PbHfO3/NaTaO3 heterostructure, pseudomorphic on AgNbO3(001); an ML model of a dielectric-dependent hybrid + SOC (remark: this method failed a lab check); hole barrier from the first layer into the second 1.08 eV
Sr0.5Pb0.5Hf0.25Sn0.75O3/BaGeO3 heterostructure, pseudomorphic on PbSn0.5Ti0.5O3(001); an ML model of a dielectric-dependent hybrid + SOC (remark: this method failed a lab check); hole barrier from the first layer into the second 0.51 eV
β-Al1.25In0.5Ga0.25O3/β-Ga0.75Al1.25O3 heterostructure, pseudomorphic on β-Ga2O3(−201); an ML model of a dielectric-dependent hybrid + SOC (remark: this method failed a lab check); hole barrier from the first layer into the second 0.39 eV
LaSc0.25Ga0.75O3/K0.5Ag0.5Nb0.75Sb0.25O3 heterostructure, pseudomorphic on Sr0.5Pb0.5HfO3(001); an ML model of a dielectric-dependent hybrid + SOC (remark: this method failed a lab check); hole barrier from the first layer into the second -0.21 eV
KTaO3/Ca0.5Sr0.5SnO3 heterostructure, pseudomorphic on SrTiO3(001); an ML model of a dielectric-dependent hybrid + SOC (remark: this method failed a lab check); hole barrier from the first layer into the second 0.44 eV
β-Sc0.5Al0.5GaO3/β-Ga1.5Al0.5O3 heterostructure, pseudomorphic on β-Al0.5In0.5GaO3(−201); an ML model of a dielectric-dependent hybrid + SOC (remark: this method failed a lab check); hole barrier from the first layer into the second 0.01 eV
BaTiO3/PbHfO3 heterostructure, pseudomorphic on Ba0.5Pb0.5Sn0.5Ti0.5O3(001); an ML model of a dielectric-dependent hybrid + SOC (remark: this method failed a lab check); hole barrier from the first layer into the second -0.53 eV
BaTi0.5Zr0.5O3/Na0.5K0.5NbO3 heterostructure, pseudomorphic on SrHfO3(001); an ML model of a dielectric-dependent hybrid + SOC (remark: this method failed a lab check); hole barrier from the first layer into the second -0.31 eV
β-In0.25Al0.75GaO3/β-In0.5Al1.5O3 heterostructure, pseudomorphic on β-Al0.5In0.25Ga1.25O3(010); an ML model of a dielectric-dependent hybrid + SOC (remark: this method failed a lab check); hole barrier from the first layer into the second 0.26 eV
β-In0.5Ga1.5O3/β-AlIn0.5Ga0.5O3 on β-Al0.5Ga1.5O3(−201); an ML model of a dielectric-dependent hybrid + SOC (remark: this method failed a lab check); hole barrier from the first layer into the second 0.11 eV
AgNbO3/K0.5Na0.5TaO3 on BaTiO3(001); an ML model of a dielectric-dependent hybrid + SOC (remark: this method failed a lab check); hole barrier from the first layer into the second 0.84 eV
NaNbO3/LaSc0.5Al0.5O3 heterostructure, pseudomorphic on SrSnO3(001); an ML model of a dielectric-dependent hybrid + SOC (remark: this method failed a lab check); hole barrier from the first layer into the second 0.26 eV
Ba0.5Sr0.5TiO3/Sr0.5Pb0.5Hf0.5Ge0.5O3 on AlScO3(001); an ML model of a dielectric-dependent hybrid + SOC (remark: this method failed a lab check); hole barrier from the first layer into the second -0.58 eV
YScO3/SrHfO3 heterostructure, pseudomorphic on SrTiO3(001); an ML model of a dielectric-dependent hybrid + SOC (remark: this method failed a lab check); hole barrier from the first layer into the second 0.52 eV
SrGe0.25Sn0.75O3/KTaO3 heterostructure, pseudomorphic on Sr0.5Pb0.5HfO3(001); an ML model of a dielectric-dependent hybrid + SOC (remark: this method failed a lab check); hole barrier from the first layer into the second -0.32 eV
β-AlGaO3/β-Ga1.25Al0.75O3 heterostructure, pseudomorphic on β-AlIn0.25Ga0.75O3(001); an ML model of a dielectric-dependent hybrid + SOC (remark: this method failed a lab check); hole barrier from the first layer into the second -0.06 eV